| compound | functional | shortest distance across [Å] |
|---|---|---|
| monoclinic Lu2SiO5(20-1)/cubic GaP(110) interface | ML-r²SCAN+rVV10 | 1.91 |
| Pm-3m YZn(100) on Pna21 CdP2(010), fit 2 | ML-r²SCAN+rVV10 | 2.62 |
| F-43m ZnS(110) on Pnma GeCl2(100) | ML-r²SCAN+rVV10 | 2.47 |
| orthorhombic PdSi(011)/cubic InP(100) interface | ML-r²SCAN+rVV10 | 2.25 |